Neural-network predictions for known or invented materials:

Calculations on Zr3Mn3B8 (Pmm2) with ML-r²SCAN yield a single-crystal elastic constant C33 of 412 GPa.

With ML-r²SCAN, we obtain for HfTaAg (P4/nmm) a single-crystal elastic constant C33 of 202 GPa.

Calculations on Ru₂ZrIn (P4/mmm) with ML-r²SCAN yield a single-crystal elastic constant C33 of 295 GPa.

Calculations on Sr₂PdPtSe₂ (Pmmm) with ML-r²SCAN yield a single-crystal elastic constant C33 of 85 GPa.

With ML-r²SCAN, we obtain for La3Ti4 (P63/m) a single-crystal elastic constant C33 of 76 GPa.

Calculations on Ta₃O₄ (C2/m) with ML-r²SCAN yield a single-crystal elastic constant C33 of 396 GPa.

With ML-r²SCAN, we obtain for CaLa₂Lu₂Cu₄ (I4/mmm) a single-crystal elastic constant C33 of 81 GPa.

Calculations on Y₉Mn₁₂Ag₄Pt₂ (I4mm) with ML-r²SCAN yield a single-crystal elastic constant C33 of 113 GPa.

With ML-r²SCAN, we obtain for Mn2Au3 (C2/m) a single-crystal elastic constant C33 of 184 GPa.

Calculations on MgTi₂Cr₃O₈ (Cm) with ML-r2SCAN+U yield a single-crystal elastic constant C33 of 269 GPa.

With ML-r2SCAN+U, we obtain for LiCoF₄ (P2₁/c) a single-crystal elastic constant C33 of 131 GPa.

With ML-r²SCAN, we obtain for CaMg₃Zr₄Al₆B₂O₂₄ (Pm) a single-crystal elastic constant C33 of 305 GPa.

With ML-r²SCAN, we obtain for Ag₈O₃Se (P1) a single-crystal elastic constant C33 of 77 GPa.

With ML-r2SCAN+rVV10, we obtain for Ag₃VTe₂Se₂ (Cmm2) a single-crystal elastic constant C33 of 38 GPa.

With ML-r²SCAN, we obtain for Ag₃B₇O₁₂ (P-1) a single-crystal elastic constant C33 of 118 GPa.

Calculations on CaTiW4Al2 (P4/mmm) with ML-r²SCAN yield a single-crystal elastic constant C33 of 156 GPa.

Calculations on Y₄CN (Imma) with ML-r²SCAN yield a single-crystal elastic constant C33 of 135 GPa.

Calculations on CaZnAlGe₂ (P3m1) with ML-r²SCAN yield a single-crystal elastic constant C33 of 94 GPa.

With ML-r²SCAN, we obtain for Sr₃PtNi₃Sn₂ (Cmcm) a single-crystal elastic constant C33 of 94 GPa.

Calculations on Ca₂Zn₂Sb₃ (C2/m) with ML-r²SCAN yield a single-crystal elastic constant C33 of 82 GPa.

Calculations on Ca₁₂Al₇InN₁₆ (I-42m) with ML-r²SCAN yield a single-crystal elastic constant C33 of 182 GPa.

Calculations on Hf₂N₂S (P-3m1) with ML-r²SCAN yield a single-crystal elastic constant C33 of 279 GPa.

With ML-r²SCAN, we obtain for La₃HfSc₂N₆ (C2/m) a single-crystal elastic constant C33 of 318 GPa.

Calculations on GaCu₅Si₂Au₁₅ (P4/nmm) with ML-r²SCAN yield a single-crystal elastic constant C33 of 167 GPa.

With ML-r²SCAN, we obtain for Pt₃Au₂Sb₂ (C2/m) a single-crystal elastic constant C33 of 174 GPa.

Calculations on Hf₂V₂Pt (I4/mmm) with ML-r²SCAN yield a single-crystal elastic constant C33 of 229 GPa.

With ML-r²SCAN, we obtain for Li₃Ag₃W₂O₆F₆ (R-3) a single-crystal elastic constant C33 of 89 GPa.

With ML-r²SCAN, we obtain for Ba₈PtAu₂ (C2/m) a single-crystal elastic constant C33 of 22 GPa.

Calculations on Sc₃InO₂ (Pmmn) with ML-r²SCAN yield a single-crystal elastic constant C33 of 139 GPa.

Calculations on Ba₂CrNb₂O₈ (P-1) with ML-r2SCAN+U yield a single-crystal elastic constant C33 of 110 GPa.

With ML-r²SCAN, we obtain for MgIn₂TiO₆ (R3) a single-crystal elastic constant C33 of 229 GPa.

With ML-r2SCAN+rVV10, we obtain for Y₉Lu₂Cu₃Te₆S₁₂ (P-1) a single-crystal elastic constant C33 of 97 GPa.